## amorphous S82Ti9Ta9 oxynitride with 14% N
ML-r²SCAN results
remark: a learned potential made the glass
formation energy: -1.97 eV/atom

## SrCoF4 (Cmc21)
ML-r2SCAN+U results
mean electron mass: 28 electron masses

## PbZr0.25Sn0.75O3/PbTiO3 on KNbO3(001)
an ML model of a dielectric-dependent hybrid + spin-orbit coupling results
remark: this method failed a lab check
hole barrier from the first layer into the second: -0.50 eV

## LiZnAlTe3 (Cm, no. 8)
ML-r2SCAN+rVV10 results
remark: without LO-TO splitting
top optical phonon: 387 cm⁻¹

## LaY2TaO7 (Cmcm)
ML-r²SCAN results
remark: without LO-TO splitting
top optical phonon: 827 cm⁻¹

## MgTe6O13 (R-3, no. 148), Te-site vacancy
ML-HSE results
remark: further charges may be stable
transition level above valence band (0/-1): 1.33 eV

## Sc3Pt2Ga2(100) (Pbcm, no. 57)
ML-BEEF-vdW, on RPBE's structures results
adsorption energy of CO by BEEF-vdW: -1.70 eV

## NiZnGa4 (P4/mcc, no. 124)
ML-GGA-PBEsol results
resistivity at 300 K: 13.5 μΩ cm